ML estimates for known or invented materials:

AuIn$_2$(111)/monolayer ZrNCl was studied in ML-r2SCAN+rVV10, where its W$_{ad}$ (unrelaxed) equals 0.29 J/m^2.

As(0001)/monolayer TiS$_3$ was studied in ML-r2SCAN+rVV10, where its W$_{ad}$ (unrelaxed) equals 0.32 J/m^2.

Within ML-r2SCAN+rVV10, TiS$_2$/monolayer ZrNCl is found to have a W$_{ad}$ (unrelaxed) of 0.23 J/m^2.

Within ML-r2SCAN+rVV10, PtTe/monolayer InSe is found to have a W$_{ad}$ (unrelaxed) of 0.31 J/m^2.

Sc(0001)/monolayer Bi$_2$Se$_3$ was studied in ML-r2SCAN+rVV10, where its W$_{ad}$ (unrelaxed) equals 5.70 J/m^2.

PtTe$_2$/monolayer α-In$_2$Se$_3$ (tetrahedral In down) was studied in ML-r2SCAN+rVV10, where its W$_{ad}$ (unrelaxed) equals 0.29 J/m^2.

Within ML-r2SCAN+rVV10, VN(100)/monolayer TiS$_3$ is found to have a W$_{ad}$ (unrelaxed) of 0.79 J/m^2.

Within ML-r2SCAN+rVV10, Bi(0001)/monolayer antimonene is found to have a W$_{ad}$ (unrelaxed) of 0.31 J/m^2.